Machine-learning estimates (not simulated directly).

ML-r²SCAN run on Y15V4Pd5 [P-3m1] finished: resistivity times mean free path = 44.3 ×10⁻¹⁶ Ω m²
ML-r²SCAN run on Fe3Pd12In [P-1] finished: resistivity times mean free path = 17.2 ×10⁻¹⁶ Ω m²
ML-r²SCAN run on Zr20ZnNi20Te2 [Ama2] finished: resistivity times mean free path = 25.9 ×10⁻¹⁶ Ω m²
ML-r²SCAN run on Cd7Ge [Fm-3m] finished: resistivity times mean free path = 11.4 ×10⁻¹⁶ Ω m²
ML-r²SCAN run on Mg3In2Si4Pd15 [Cm] finished: resistivity times mean free path = 19.7 ×10⁻¹⁶ Ω m²
ML-r²SCAN run on Ca3CuIn3Ge2 [P-62m] finished: resistivity times mean free path = 34.8 ×10⁻¹⁶ Ω m²
ML-r²SCAN run on PdMo5Au6 [Cmmm] finished: resistivity times mean free path = 13.0 ×10⁻¹⁶ Ω m²
ML-r²SCAN run on CaBiTeO2 [I4mm] finished: resistivity times mean free path = 25.4 ×10⁻¹⁶ Ω m²
ML-r²SCAN run on Ti6Mn5GeIr2Ru2 [P4mm] finished: resistivity times mean free path = 26.9 ×10⁻¹⁶ Ω m²
ML-r²SCAN run on Sc4Nb2N3As3 [C2/c] finished: resistivity times mean free path = 32.1 ×10⁻¹⁶ Ω m²
ML-r²SCAN run on Nb12WAl3 [Pmmm] finished: resistivity times mean free path = 15.4 ×10⁻¹⁶ Ω m²
ML-r²SCAN run on Hf2BaN [Cmcm] finished: resistivity times mean free path = 25.6 ×10⁻¹⁶ Ω m²
ML-r²SCAN run on Ca2AgGa [Fm-3m] finished: resistivity times mean free path = 12.5 ×10⁻¹⁶ Ω m²
ML-r2SCAN+rVV10 run on Ge2SbTe3 [P-3m1] finished: resistivity times mean free path = 67 ×10⁻¹⁶ Ω m²
ML-r²SCAN run on Ca6YMg5 [Cmmm] finished: resistivity times mean free path = 23.0 ×10⁻¹⁶ Ω m²
ML-r²SCAN run on FAuZnGa2 [I-4m2] finished: resistivity times mean free path = 14.8 ×10⁻¹⁶ Ω m²
ML-r²SCAN run on CdGa [Pm-3m] finished: resistivity times mean free path = 7.1 ×10⁻¹⁶ Ω m²
ML-r²SCAN run on Tm3Y2Pt4 [P21/c] finished: resistivity times mean free path = 27.3 ×10⁻¹⁶ Ω m²
ML-r²SCAN run on Pt4Sn5 [P63/mmc] finished: resistivity times mean free path = 15.1 ×10⁻¹⁶ Ω m²
ML-r²SCAN run on TaCoRh2 [P4/mmm] finished: resistivity times mean free path = 13.4 ×10⁻¹⁶ Ω m²
ML-r²SCAN run on Re4FeAlB2 [P-6m2] finished: resistivity times mean free path = 20.3 ×10⁻¹⁶ Ω m²
ML-r²SCAN run on YW11B [P1] finished: resistivity times mean free path = 19.9 ×10⁻¹⁶ Ω m²
ML-r²SCAN run on Ce2Pt2C3 [C2/m] finished: resistivity times mean free path = 27.7 ×10⁻¹⁶ Ω m²
ML-r²SCAN run on SrY4In10Au [P1] finished: resistivity times mean free path = 25.3 ×10⁻¹⁶ Ω m²